Formula & Space group & Functional & Spacing of the two lowest CBs [eV] \\
\hline
Tm6TiO8(PO4)2 & C2 & ML-r2SCAN & 0.1 \\
P$_{6}$H$_{16}$CaN$_{14}$O$_{10}$ & P-1 & ML-r2SCAN+rVV10 & 0.6 \\
YbTiO$_{2}$N & Amm2 & ML-r2SCAN & 0.1 \\
P$_{2}$Se$_{5}$ & Fdd2 & ML-r2SCAN+rVV10 & 0.0 \\
Sb$_{2}$Se$_{5}$ & Fdd2 & ML-r2SCAN+rVV10 & 0.0 \\
NaSi2AuSe4O2 & P4/mbm & ML-r2SCAN+rVV10 & 0.1 \\
ScV$_{6}$H$_{6}$N$_{4}$O$_{9}$F$_{5}$ & P2$_{1}$/c & ML-r2SCAN+rVV10 & 0.0 \\
BaCu$_{3}$SbO$_{5}$ & Immm & ML-r2SCAN & 1.5 \\
Ca3(SeO3)2I2 & C2 & ML-r2SCAN & 0.2 \\
Rb2HgSiO4 & I-42m & ML-r2SCAN+rVV10 & 4.0 \\
Sr(BF$_{4}$)$_{2}$ & C2/c & ML-r2SCAN+rVV10 & 1.1 \\
Ca2CuHfO3Se & P4/nmm & ML-r2SCAN & 0.2 \\
Ta3O7F & Pnma & ML-r2SCAN & 0.0 \\
AlNb$_{3}$O$_{9}$ & Pmn2$_{1}$ & ML-r2SCAN & 0.1 \\
SrB2S4 & R-3 & ML-r2SCAN & 0.0 \\
Ra3In2O5Cl2 & I4/mmm & ML-r2SCAN & 0.8 \\
RbIrIO6 & P312 & ML-r2SCAN & 2.0 \\
In$_{2}$Sn$_{3}$GeMoO$_{11}$ & Pm-3m & ML-r2SCAN & 0.8 \\
LiYH$_{4}$ & I4$_{1}$/a & ML-r2SCAN & 0.7 \\
MgAs$_{2}$O$_{6}$ & P2$_{1}$2$_{1}$2$_{1}$ & ML-r2SCAN & 1.2 \\
C$_{8}$H$_{10}$Cu$_{2}$I$_{3}$NO$_{2}$ & P-1 & ML-r2SCAN+rVV10 & 0.1 \\
CsBi$_{3}$O$_{6}$ & Pca2$_{1}$ & ML-r2SCAN & 0.0 \\
C$_{16}$H$_{22}$O$_{2}$ & P-1 & ML-r2SCAN+rVV10 & 0.3 \\
KPoPSe4 & I4/mcm & ML-r2SCAN+rVV10 & 0.3 \\